## non-crystalline aluminum boron oxynitride (B/(Al+B) = 0.22, N/(N+O) = 0.36)
ML-r2SCAN results
remark: a learned potential made the glass
static k value: 8.3

## non-crystalline Se0.44Ge0.29Te0.27
ML-r2SCAN+D3 results
remark: a learned potential made the glass
predicted E_gap (excl. tail states): 1.30 eV